Estimates, from a fitted model

Table. ML-estimated elastic constant C11 [GPa].
Ca3Co29Si4B10, 298
Ti3H2S7, 86
CePt4Si12, 203
Pd0.98Fe0.02 (Fm-3m), 223
LiHo5Zr4O16, 284
Tb2Ru2O7, 327
In3Ga4As7, 104
Ba(NSe3)2, 35.9
PrNi2Fe2N, 201
Pd0.91Ir0.09, 264
CrPdAu, 197
Co0.01H2Mg0.99O2, 158
NaNiCl3 (No. 194), 43.8
Ba(NaO)2, 105
Mn0.63Ti0.37, 210
K2PdBr6, 22.2
Zn0.74Fe0.18Ba0.0064Mg0.0736Ga2O4, 251
Er2CuO4, 311
Y2SnTe2, 89
Li0.9Mn0.05Ta0.97Sb0.03O3, 227
LaS6, 45.8
Sr5LaZr4B3O19, 225
Zn4InCoO7, 234
FeSn2Au, 133